Surrogate-model predictions

- rhombohedral LiPb (01-12) on top of tetragonal CuBSe<sub>2</sub> (101): estimated r2SCAN+rVV10 (remark: this method failed a lab check: work of separation) work per unit area to separate the interface into two free surfaces 0.91 J/m²
- cubic Li<sub>2</sub>Te (111) on top of cubic NaBr (110): estimated r2SCAN+rVV10 work per unit area to separate the interface into two free surfaces 0.32 J/m²